# Approximate values from a learned model for possibly hypothetical materials (not calculations)

Tl2BiInS4 [#166], neutral In-site vacancy, In-rich
functional: ML-DFT-r2SCAN
formation enthalpy: 3.84 eV

PtO(NO3)2 [#4]
functional: ML-r2SCAN+U
conduction-band effective mass: 3.2 m_e

Co3Pt [#194], (10-11) facet
functional: ML-DFT-r2SCAN
WF: 4.56 eV

Zr4Zn2O [#12], (2 0 1) facet
functional: ML-DFT-r2SCAN
WF: 3.70 eV

MgZn2P2 [#164], Mg-on-Zn antisite
functional: ML-r2SCAN with HSE06 band edges
remark: further charges may be stable
(0/+1) level relative to the valence band maximum: 0.01 eV

PbGe0.75Ti0.25O3/BaZrO3 heterojunction on SrTiO3(001)
functional: an ML model of a dielectric-dependent hybrid + SOC
remark: this method failed a lab check
CBM of BaZrO3 relative to PbTi0.25Ge0.75O3: 1.42 eV

amorphous Si0.75Ti0.19Ta0.06O2.03
functional: ML-DFT-r2SCAN
remark: a learned potential made the glass
energy of formation: -2.95 eV per atom

amorphous Co59Al41 oxide
functional: ML-r2SCAN+rVV10
remark: a learned potential made the glass
formation energy E_f: -2.37 eV per atom

MoNi4/Ge(111) interface
functional: ML-r2SCAN with HSE06 band edges
remark: this method failed a lab check
barrier height ΦBn: 0.62 eV

Lu4Ru3O12 [#2]
functional: ML-DFT-r2SCAN
conduction-band effective mass: 7.9 m_e

interface between AlZr and a-HfSiO4
functional: ML-DFT-r2SCAN
remark: a learned potential made the glass
work of adhesion Wad for rigid separation: 1.76 J m-2

Ca27(SO)(O2)26 [#107]
functional: ML-DFT-r2SCAN
formation enthalpy: -2.12 eV per atom

amorphous germanium magnesium oxynitride (Mg/(Ge+Mg) = 0.11, N/(N+O) = 0.2)
functional: ML-DFT-r2SCAN
remark: a learned potential made the glass
estimated Eg including tail states: 2.76 eV

AlAs/In0.5Ga0.5As0.875P0.125 on AlAs0.75P0.25(001)
functional: ML-HSE06 + SOC
remark: this method failed a lab check
CBM of In0.5Ga0.5As0.875P0.125 relative to AlAs: -0.33 eV

cubic ZnSe(100) covered by L12 CuAu3(100)
functional: ML-r2SCAN+rVV10
remark: this method failed a lab check
work of separation W_sep: 1.47 J m-2

RbNaScF5 [#15], Rb-site vacancy, in the growth that favours it most
functional: ML-r2SCAN with HSE06 band edges
remark: further charges may be stable
formation energy (EF = Eg/2): -0.89 eV